* P-3m1 HfSe2(0001) on Fm-3m SrSe(100): ML-r2SCAN+rVV10 with HSE06 band edges hole barrier from HfSe2 into SrSe -0.51 eV